Estimates, from a fitted model

For each compound: ML-estimated energy gap [eV]; ML-estimated mean atomic volume [Å³]; ML-estimated thermal conductivity [W/(m K)]; ML-estimated formation enthalpy [eV/atom]
Ba$_2$Sm$_{0.9}$Dy$_{0.1}$TaO$_6$: 4.40 15.55 2.12 -3.5
CsCa$_2$Nb$_{2.7}$Ta$_{0.3}$O$_{10}$: 3.56 14.38 1.39 -3.0
CaTi$_{0.98}$Ge$_{0.02}$AgO$_4$: 2.15 12.46 2.38 -2.5
Dy$_2$EuS$_4$: 1.74 23.3 1.51 -2.4
PbNiS3: 0.71 20.1 1.64 -0.39
Nd$_3$Mg$_{0.5}$SiS$_{2.38}$Se$_{4.62}$: 2.20 24.0 0.82 -1.8
Ni$_2$La$_2$Se$_2$O$_3$: 0.92 16.34 2.66 -2.2
BaK$_2$As$_2$O$_7$: 4.91 16.40 1.61 -2.2